Estimates only: a machine-learned model predicted what each named method would give, and no value below is a calculation or measurement. Some random noise has been added.

Entry for NiAl(110)/orthorhombic perovskite-type LaScO3(100) with a sheet density of 7.7e14 N atoms per cm² between film and substrate (remark: not checked against measurements): ML-predicted r2SCAN relaxed film-substrate work of separation = about 1.80 J/m².
Estimated pairing energy (isolated neutral defects minus neutral pair, positive if bound) for the nearest-neighbour configuration of the Pd_i defect and the S_Si substitutional defect in Si (ML-predicted HSE06): 1.2 eV.
The ML-predicted r2SCAN data give the relaxed work of adhesion for Pb(111) bonded to Si-ended RuSi(111) (caesium chloride structure) with an amount of C equivalent to 0.89 ML in between (remark: not checked against measurements) as 0.88 J/m2.
For an interface holding Si impurities at 1.4e15 cm⁻² between Ni(111) and Hf-ended orthorhombic perovskite-type SrHfO3(101) (remark: not checked against measurements), the relaxed interfacial work of separation expected from ML-predicted r2SCAN is 0.70 J/m².
The ML-predicted r2SCAN bulk-to-interface segregation energy for a single H interstitial at the Ti5Ge3 (Mn5Si3 type)/Ge(001) interface (remark: an idealized interface) is -1.4 eV.
For Ni(111)/tetragonal zirconia-type ZrO2(001) with a sheet density of 7.7e14 Cl atoms per cm² between film and substrate (remark: this method failed a lab check: a work of adhesion's change between two substrates), ML-predicted r2SCAN+rVV10 gives the interfacial work of separation as about 0.4 J/m2.
If you need the defect binding energy (pair and separate parts all uncharged, positive means bound) for the F interstitial as a nearest neighbour of one F atom in an interstitial position in Ge, ML-predicted HSE06 gives 1.17 eV.
With the ML-predicted r2SCAN+rVV10 functional, the film-substrate work of separation (including relaxation, with the impurity remaining on the surface where it is more stable) for the interface between Pt(001) and MgO(110) (rock salt structure) containing C at a dose of 2.0e14 cm^-2 (remark: this method failed a lab check: a work of adhesion's change between two substrates) works out to 2.1 J/m2.
The ML-predicted r2SCAN functional places the segregation energy per atom (most stable interface position minus a position inside the semiconductor) for the NiSi/Ge(111) heterointerface hosting one Te atom in place of a host Ge atom (remark: an idealized interface) at -2.2 eV.
ML-predicted r2SCAN puts the relaxed adhesion energy (work per area to split the interface, minimized over which surface keeps the impurity) for Cu(001) in contact with sinoite-type Si2N2O(010) across an interface containing S at 5.8 atoms per nm² (remark: not checked against measurements) at 0.7 J/m2.
What does ML-predicted r2SCAN give for the bulk-to-interface segregation energy of C occupying one Si site at an interface site in the amorphous Sc0.6La0.4O1.5/Si(001) stack (remark: an idealized interface; a learned potential made the glass)? -0.65 eV.
